Q: What does ML-r2SCAN+rVV10 with HSE06 band edges give for the BaO2H2(001) [P21/c]/ZnWO4(010) [P2/c] interface?
A: The valence-band edge of BaO2H2 above that of ZnWO4 is 0.44 eV.